According to ML-r2SCAN and r2SCAN+rVV10, LiAlTeSe in I212121 has a highest infrared-active longitudinal optical mode frequency of 405 1/cm.
At the ML-r2SCAN+U and HSE06 level, K$_2$Al$_3$O$_8$ in P4bm, No. 100 shows a highest infrared-active longitudinal optical mode frequency of 1167 1/cm.
According to ML-r2SCAN+U and HSE06, InBiO$_3$ in P$\bar{1}$, No. 2 has a highest infrared-active longitudinal optical mode frequency of 639 1/cm.
At the ML-r2SCAN+rVV10 and r2SCAN level, C$_{13}$H$_{10}$BrNO in P4/mmm, No. 123 shows a highest infrared-active longitudinal optical mode frequency of 3271 1/cm.
At the ML-r2SCAN+rVV10 and r2SCAN level, Ga2Te2Se in Cc shows a highest infrared-active longitudinal optical mode frequency of 272 1/cm.
According to ML-r2SCAN and r2SCAN+rVV10, LiInS$_2$ (lithium indium sulfide) in I$\bar{4}$2d, No. 122 has a highest infrared-active longitudinal optical mode frequency of 421 1/cm.
According to ML-r2SCAN, HgBeO2 in Cccm has a highest infrared-active longitudinal optical mode frequency of 934 1/cm.
According to ML-r2SCAN+U and HSE06, V3PoGe8O24 in P21/m has a highest infrared-active longitudinal optical mode frequency of 960 1/cm.
At the ML-PBEsol+U level, MgMn2Ni2RhO8 in P-4m2 shows a highest infrared-active longitudinal optical mode frequency of 694 1/cm.
At the ML-r2SCAN+U+rVV10 and HSE06 level, TiOBr (titanium(III) oxybromide) in P$\bar{1}$, No. 2 shows a highest infrared-active longitudinal optical mode frequency of 704 1/cm.
According to ML-r2SCAN+rVV10 and r2SCAN, Y$_3$TlCr$_3$Au$_3$Se$_{12}$ in P2$_1$, No. 4 has a highest infrared-active longitudinal optical mode frequency of 287 1/cm.
According to ML-r2SCAN+rVV10 and r2SCAN, SrCa$_2$P$_2$ in P$\bar{3}$m1, No. 164 has a highest infrared-active longitudinal optical mode frequency of 330 1/cm.
According to ML-r2SCAN, ScAsF$_6$ in R$\bar{3}$m, No. 166 has a highest infrared-active longitudinal optical mode frequency of 632 1/cm.
At the ML-r2SCAN and r2SCAN+rVV10 level, Ba5SrTe6 in C2/m shows a highest infrared-active longitudinal optical mode frequency of 146 1/cm.
According to ML-r2SCAN and r2SCAN+rVV10, Al$_2$V$_2$Cr$_2$CdO$_{10}$F$_{10}$ in C2/m, No. 12 has a highest infrared-active longitudinal optical mode frequency of 1128 1/cm.
At the ML-r2SCAN and HSE06 level, CsCr$_5$Se$_8$ in C2/m, No. 12 shows a highest infrared-active longitudinal optical mode frequency of 301 1/cm.